Estimated by a model fitted to DFT

polar orthorhombic HfO2, nearest-neighbor pair of an extra, interstitial Cr atom and substitutional Y on the Hf sublattice / estimated HSE06 / stabilization energy of the pair in Y_Hf(-1) + Cr_i(-1) → Y_Hf–Cr_i(-2) 0.11 eV
α-Al2O3, single Se atom replacing O adjacent to the F-on-O substitution / estimated HSE06 / binding energy for F_O(+1) + Se_O(0) → F_O–Se_O(+1) 0.29 eV
4H-SiC (P63mc), nearest-neighbour pair of the Zn_C substitutional defect and P substituting for C / ML-HSE06 / charge-conserving binding energy for P_C(+1) + Zn_C(+1) → P_C–Zn_C(+2) -0.15 eV
diamond, Cl_i defect next to an interstitial Cr atom / ML-HSE06 / binding energy (positive if they attract) (Cl_i(+1) + Cr_i(+1) → Cl_i–Cr_i(+2)) 0.96 eV